We used a machine-learned model to estimate what the named method would give for every value below; these are not calculations or measurements. Some random noise has been added.

Entry for the interface between Bi(0001) and Mo-terminated MoB₂(0001) (rhombohedral MoB₂ structure) containing 1.2e15 boron atoms per square centimetre (remark: this method has passed no lab check, and failed one on pairs that react): ML-estimated r²SCAN+rVV10 interfacial work of separation (both surfaces relaxed, impurity retained by the one that binds it more strongly) = 1.32 J/m^2.
Within the ML-estimated DFT (r2SCAN) approximation, the relaxed separation energy per unit area for the Ru(0001)/LaAlO₃(101̄0) (rhombohedral perovskite structure) junction incorporating 5.0e14 atoms/cm² of carbon (remark: not checked against measurements) takes the value about 0.8 J/m^2.
The ML-estimated r²SCAN+rVV10 prediction for the impurity-modified work of separation of Ag(001) on Sr-terminated SrHfO₃(010) (orthorhombic perovskite structure) with carbon at an areal density of 12.0 nm^-2 where the two meet (remark: this method failed a lab check: a work of adhesion's change between two substrates) is 1.2 J/m^2.
ML-estimated r²SCAN+rVV10 | the Ag(111)/HfO₂(111) (baddeleyite structure) interface with boron at 0.57 monolayer coverage (remark: this method failed a lab check: a work of adhesion's change between two substrates) | work of separation (relaxed, with the impurity staying on whichever surface gives the lower energy) | 1.1 J/m^2
For a system consisting of Rh(111) on IrO₂(110) (rutile structure) with 0.10 ML of carbon where the two meet (remark: this method has passed no lab check, and failed one on pairs that react), the ML-estimated r²SCAN+rVV10 relaxed work of separation (cost per unit area of detaching the film, with the impurity on the more favourable face) is 2.7 J/m^2.
Note on an overlayer of Al₃Sc(111) on IrO₂(110) (rutile structure) with 0.50 ML of nitrogen at the buried interface (remark: not checked against measurements): film-substrate work of separation (including relaxation, with the impurity remaining on the surface where it is more stable) with ML-estimated DFT (r2SCAN) is 3.9 J/m^2.
The entry for the Cd(0001)-on-HfO₂(110) (polar orthorhombic hafnia structure) interface carrying fluorine at 0.45 monolayer coverage (remark: not checked against measurements) records the ML-estimated DFT (r2SCAN) relaxed interfacial work of separation as 1.7 J/m^2.
System: HfO₂(210) (polar orthorhombic hafnia structure) coated with Pd(001), with 13.1 hydrogen atoms per square nanometre at the boundary (remark: not checked against measurements); functional: ML-estimated DFT (r2SCAN); interfacial work of separation: 0.6 J/m^2.
With ML-estimated r²SCAN+rVV10, the relaxed work of separation (cost per unit area of detaching the film, with the impurity on the more favourable face) for Au(001) on Hf-terminated SrHfO₃(101) (orthorhombic perovskite structure) with fluorine at a dose of 1.1e15 cm^-2 where the two meet (remark: this method failed a lab check: a work of adhesion's change between two substrates) is 2.3 J/m^2.
